Task: estimate the ML-r2SCAN, quasi-harmonic to first order result for ZnAg4 in P2_13, No. 198.
Answer: average linear CTE at 300 K (r2SCAN) 21 ×10⁻⁶ K⁻¹

Task: estimate the ML-r2SCANh result for BaZn2As2O8 in P-42m, No. 111.
Answer: predicted band gap Eg 4.7 eV